| Crystal | Symmetry | Theory | Result |
|---|---|---|---|
| Cd2NiO3 | P-3m1 | ML-HSE06, on the structure from r²SCAN | ε∞ 5.2 |
| K2AlF5 | P4/mmm | ML-DFT-r2SCAN | ε∞ 1.9 |
| Ca3Be8SnS12 | P1 | ML-DFT-r2SCAN | r2SCAN-calculated ε_inf 5.5 |
| UGeO3(SO4)(SeO4) | P-1 | ML-DFT-r2SCAN | r2SCAN-calculated ε_inf 3.1 |
| Ba6BH4S8 | P-3m1 | ML-DFT-HSE06 | ε∞ 3.9 |
| KSn2I5 | I4/mcm | ML-DFT-HSE06 | ε∞ 5.9 |
| ordered CaSn0.9375Si0.0625O3 | P-1 | ML-r²SCAN0 | ε∞ 3.5 |
| Ba2Lu2O5 | Ima2 | ML-DFT-r2SCAN | ε∞ 3.8 |
| K12U7Pa4ReO36 | C2/c | ML-DFT-HSE06 | ε∞ 4.0 |
| olivine Mg2GeO4 | - | ML-DFT-r2SCAN | r2SCAN-calculated ε_inf 3.0 |
| LiSiSe2 | P2/m | ML-DFT-HSE06 | ε∞ 5.7 |
| Ca5OS4 | I4 | ML-r²SCAN and r²SCAN+rVV10 | ε∞ 4.4 |
| Ni(Se2H8Y2)(Se2O4) | P-1 | ML-DFT-HSE06 | ε∞ 4.4 |
| Zn2Bi2O5 | P21/m | ML-DFT-HSE06 | ε∞ 4.5 |
| AgCa3InS5 | C222_1 | ML-DFT-r2SCAN | r2SCAN-calculated ε_inf 5.7 |
| Mg2CdS3 | Fdd2 | ML-DFT-r2SCAN | ε∞ 4.3 |
| Cu(CO3)(OH) | P63/m | ML-DFT-HSE06 | ε∞ 3.0 |
| Li3YAc2Se6 | P2_1 | ML-DFT-r2SCAN | r2SCAN-calculated ε_inf 5.7 |
| BaTi8Sn7O24 | R3 | ML-DFT-r2SCAN | ε∞ 5.5 |
| Sr2Si5N8 | Cc | ML-r²SCAN and r²SCAN+rVV10 | ε∞ 4.2 |
| PuAs2P2S8 | F-43m | ML-DFT-r2SCAN | ε∞ 7.7 |
| Rb3La3US8 | R-3m | ML-DFT-HSE06 | ε∞ 4.1 |
| Sc2NbVO7 | Fd-3m | ML-r²SCAN+U and HSE06 | ε∞ 5.0 |
| LiBeAs | P6_3/mmc | ML-DFT-r2SCAN | ε∞ 8 |
| ordered Mg0.4Zn0.4Cd0.2O | P2/m | ML-DFT-r2SCAN | ε∞ 4.1 |
| CaPd3F9 | Cc | ML-DFT-HSE06 | ε∞ 3.2 |
| Ca2NBr | R-3m | ML-DFT-r2SCAN | r2SCAN-calculated ε_inf 4.5 |
| SrV2O2Cl8 | P1 | ML-r²SCAN and r²SCAN+rVV10 | ε∞ 3.4 |
| Al4Si3Bi12Au12S3O45 | P-1 | ML-DFT-r2SCAN | ε∞ 5.3 |
| Mg4CuO5 | C2/m | ML-DFT-HSE06 | ε∞ 3.4 |
| Sr3PN | P63/mmc | ML-r²SCAN and r²SCAN+rVV10 | ε∞ 7.2 |
| Sr2CdS3 | C2/m | ML-DFT-r2SCAN | r2SCAN-calculated ε_inf 5.1 |